A fitted model's guesses for possibly hypothetical materials.

β-Al0.75In0.5Ga0.75O3/β-Al1.5In0.5O3 on β-In1.25Ga0.75O3(010) by an ML model of a dielectric-dependent hybrid + SOC (remark: this method failed a lab check) → hole barrier from the first layer into the second 0.25 eV